At the ML-r2SCAN+rVV10 with HSE06 band edges level, an Al<sub>3</sub>Sc (111) coating on La<sub>2</sub>O<sub>3</sub> (0001) shows a Schottky barrier height for electrons of 1.48 eV.
At the ML-r2SCAN+rVV10 with HSE06 band edges level, CuAu(101) on La2O3(0001) (A-type sesquioxide structure) shows a Schottky barrier height for electrons of 2.65 eV.
According to ML-r2SCAN+rVV10 with HSE06 band edges, an Au (001) coating on CaO (001) has a Schottky barrier height for electrons of 3.43 eV.
At the ML-r2SCAN+rVV10 with HSE06 band edges level, Rh(001) on LaGaO3(010) (orthorhombic perovskite structure) shows a Schottky barrier height for electrons of 3.01 eV.
According to ML-r2SCAN+rVV10 with HSE06 band edges, Al3Sc(111) on LiCl(110) (rock salt structure) has a Schottky barrier height for electrons of 3.56 eV.
According to ML-r2SCAN+rVV10 with HSE06 band edges, V(110) on MgF2(101) (rutile structure) has a Schottky barrier height for electrons of 2.78 eV.
According to ML-r2SCAN+rVV10 with HSE06 band edges, a Zn (0001) coating on corundum-structured In<sub>2</sub>O<sub>3</sub> (01−12) has a Schottky barrier height for electrons of -0.23 eV.
According to ML-r2SCAN+rVV10 with HSE06 band edges, a Sn (100) coating on corundum-structured In<sub>2</sub>O<sub>3</sub> (0001) has a Schottky barrier height for electrons of -0.49 eV.
At the ML-r2SCAN+rVV10 with HSE06 band edges level, Rh(001) on Na2O(110) (antifluorite structure) shows a Schottky barrier height for electrons of 0.97 eV.
At the ML-r2SCAN+rVV10 with HSE06 band edges level, a W (110) coating on SnO<sub>2</sub> (101) shows a Schottky barrier height for electrons of -0.28 eV.
According to ML-r2SCAN+rVV10 with HSE06 band edges, a Zr (0001) coating on anatase-structured TiO<sub>2</sub> (101) has a Schottky barrier height for electrons of 0.04 eV.
According to ML-r2SCAN+rVV10 with HSE06 band edges, Al(001) on SrO-ended SrTiO3(001) (cubic perovskite structure) has a Schottky barrier height for electrons of 0.09 eV.
According to ML-r2SCAN+rVV10 with HSE06 band edges, a Cr (110) coating on HfGeO<sub>4</sub> (001) has a Schottky barrier height for electrons of 1.86 eV.
According to ML-r2SCAN+rVV10 with HSE06 band edges, Mg(0001) on MgTiO3(10−14) (ilmenite structure) has a Schottky barrier height for electrons of 0.65 eV.
According to ML-r2SCAN+rVV10 with HSE06 band edges, an Ir (001) coating on BaF<sub>2</sub> (111) has a Schottky barrier height for electrons of 4.16 eV.
According to ML-r2SCAN+rVV10 with HSE06 band edges, a Ta (110) coating on YVO<sub>4</sub> (100) has a Schottky barrier height for electrons of 0.35 eV.